Estimates, from a fitted model

Columns: ML-estimated bandgap [eV]; ML-estimated enthalpy of formation [eV per atom]; ML-estimated bulk modulus [GPa]; ML-estimated atomic volume [Å³]; ML-estimated thermal conductivity λ [W/(m K)]
Co7CuRu3C4O16: 2.28, -1.19, 118, 11.03, 3.3
Cs3TmP2Pd2S10: 1.87, -1.04, 18.1, 28.1, 0.9
CeN2Zn: 1.70, -1.10, 147, 13.43, 7.7
calcium ferrate(VI): 1.71, -1.80, 67, 13.28, 3.6
GdTe2Tl: 1.02, -1.16, 31.7, 34.1, 0.9
Sm6Mg3CoMn3O19: 1.76, -3.05, 171, 11.27, 2.5
Na2O6SeZr: 3.78, -2.16, 112, 11.85, 2.9
Al0.16Ga0.84P: 2.30, -0.56, 87, 20.3, 27
O6SeSn4: 2.24, -1.65, 86, 15.25, 6.7
Al3As2CuSe6: 1.56, -0.68, 45.8, 23.8, 1.2
cubic BaTaAs0.25N0.75O2 (Pm-3m, cubic): 1.47, -2.58, 152, 14.84, 3.0
AgAsEr2Se2: 1.10, -1.41, 64, 23.6, 0.9
Ba0.08Mn0.92Sb2O4: 2.61, -1.70, 44.2, 16.33, 2.1
Sn0.84Ca0.16S: 1.21, -0.77, 40.5, 24.4, 0.75
ZnIn2Se1.29Te2.71: 1.50, -0.55, 33.9, 30.8, 1.7
tetragonal Ag2BaO2 (I41/amd, tetragonal): 2.90, -1.30, 66, 18.47, 1.2